# Values estimated by a neural network for known or invented materials (not calculations)

Within ML-r2SCAN with hybrid band edges, the Ti0.8Ir0.2O2/gallium nitride insulator-semiconductor interface (remark: a learned potential made the glass; this method failed a lab check) is found to have a conduction band offset (barrier for electrons) of 0.63 eV.
the Si0.6Ga0.4O1.8/1L molybdenum disulfide insulator-semiconductor interface was studied in ML-r2SCAN with hybrid band edges (remark: a learned potential made the glass; this method failed a lab check), where its conduction band offset (barrier for electrons) equals 1.57 eV.